Learned estimates of DFT results for materials that may not exist (not simulated directly):

ML-r2SCAN+rVV10 gives Pm-3m TmAu(110) on Pnma NiSi(001) a V_CPD of -1.05 eV.

ML-r2SCAN+rVV10 gives hexagonal tungsten carbide (101̄0) covered by tetragonal Ti₅Si₄ (101) a V_CPD of -0.98 eV.

ML-r2SCAN+rVV10 gives tetragonal Nb₃B₂ (100) covered by hexagonal lanthanum (0001) a V_CPD of -0.47 eV.

ML-r2SCAN+rVV10 gives hexagonal Nb₃Se₄ (101̄0) covered by cubic scandium trialuminide (110) a V_CPD of -0.10 eV.

ML-r2SCAN+rVV10 gives P213 CoSi(100) on Pnma SrRuO3(010) a V_CPD of -0.19 eV.

ML-r2SCAN+rVV10 gives cubic YPd₃ (111) covered by cubic iridium (110) a V_CPD of 0.98 eV.

ML-r2SCAN+rVV10 gives cubic calcium (100) covered by NaTl-type LiGa (111), fit 2 a V_CPD of 0.32 eV.

ML-r2SCAN+rVV10 predicts that tetragonal titanium aluminide (110) covered by bcc sodium (110) has a V_CPD of -1.21 eV.

ML-r2SCAN+rVV10 predicts that L12 ThRh₃ (100) covered by orthorhombic copper monotelluride (001), fit 3 has a V_CPD of -0.05 eV.

ML-r2SCAN+rVV10 predicts that monoclinic cobalt monogermanide (100) covered by bcc tantalum (111), fit 4 has a V_CPD of -0.70 eV.

ML-r2SCAN+rVV10 gives cubic iridium (111) covered by cubic YPt₃ (111) a V_CPD of -1.22 eV.

ML-r2SCAN+rVV10 gives α-V₃S (110) covered by tetragonal ditantalum silicide (101) a V_CPD of 0.35 eV.

ML-r2SCAN+rVV10 predicts that orthorhombic nickel monosilicide (111) covered by cubic yttrium monoselenide (100) has a V_CPD of -1.92 eV.

ML-r2SCAN+rVV10 predicts that Pm-3m FeCo(110) on I4/mcm CuAl2(110) has a V_CPD of 0.56 eV.

ML-r2SCAN+rVV10 predicts that Fm-3m Cu(100) on Fm-3m VH2(110) has a V_CPD of 0.78 eV.

ML-r2SCAN+rVV10 gives orthorhombic hafnium pentatelluride (021) covered by hexagonal Pd₂Ge (101̄0) a V_CPD of 0.06 eV.